According to ML-r²SCAN with HSE06 band edges, an oxygen vacancy (VO) in SrSc2O4 (Pbcn) (remark: further charges may be stable) has an ε(0/-) − E_v of 5.1 eV.
According to ML-r²SCAN+rVV10 with HSE06 band edges, Pb on Bi's site in Y3Au3Bi4 (I-43d) (remark: further charges may be stable) has an ε(0/-) − E_v of 0.0 eV.
At the ML-r²SCAN+rVV10 with HSE06 band edges level, a sulfur antisite on the indium site (SIn) in InTlS3 (Cmc2_1) (remark: further charges may be stable) shows an ε(0/-) − E_v of 1.0 eV.
According to ML-r²SCAN with HSE06 band edges, gold on the copper site (AuCu) in Y2AgCuO4 (P-1) (remark: further charges may be stable) has an ε(0/-) − E_v of 2.2 eV.
At the ML-r²SCAN with HSE06 band edges level, N on O's site in Ga2O2(SeO3) (P21/c) (remark: further charges may be stable) shows an ε(0/-) − E_v of 2.0 eV.
At the ML-HSE06 level, Mo on Zn's site in Zn3MoN4 (Pmn21) (remark: further charges may be stable) shows an ε(0/-) − E_v of 2.9 eV.
According to ML-DD-RSH-CAM, sulfur on the calcium site (SCa) in CaMgSi (F-43m) (remark: further charges may be stable) has an ε(0/-) − E_v of 0.5 eV.
At the ML-HSE06 level, Ga on Ge's site in KGeP3O9 (P-6c2) (remark: further charges may be stable) shows an ε(0/-) − E_v of 2.7 eV.
According to ML-HSE06, arsenic on the oxygen site (AsO) in CaGaO(BO3) (Ccc2) (remark: further charges may be stable) has an ε(0/-) − E_v of 3.6 eV.
According to ML-HSE06, Si on S's site in Tb4Si2O7S3 (I41/amd) (remark: further charges may be stable; 4f levels left out) has an ε(0/-) − E_v of 2.5 eV.
At the ML-r²SCAN with HSE06 band edges level, lithium on the magnesium site (LiMg) in MgZn3As4 (P2_1) (remark: further charges may be stable) shows an ε(0/-) − E_v of 0.0 eV.
According to ML-HSE06, a selenium vacancy (VSe) in Ge4Se3Te (P-1) (remark: further charges may be stable) has an ε(0/-) − E_v of 0.6 eV.